Surrogate-model predictions

Crystal & Symmetry & System & Method & Migration barrier [eV] \\
\hline
N₂OSi₂ & Cmc2₁, no. 36 & Se diffusing interstitially, orthorhombic, q=0 & ML-estimated DFT-HSE06 & 0.7 \\
CSi & F4̄3m, no. 216 & Ti diffusing interstitially, 3C, q=0 & ML-estimated DFT-r2SCAN & 2.3 \\